Machine-learning estimates.

According to ML-r2SCAN meta-GGA, Tb2Ru2O7 (Fd-3m) (temperature: 300) has a directionally averaged lattice thermal conductivity κl at room temperature for a monoisotopic composition (Peierls–Boltzmann equation, r2SCAN) of 4.8 W/(m·K).
At the ML model of a dielectric-dependent hybrid + SOC level, PbTiO3/K0.5Ag0.5TaO3 on NaSbO3(001) (remark: this method failed a lab check) shows a ΔEc (K0.5Ag0.5TaO3 relative to PbTiO3) of 0.18 eV.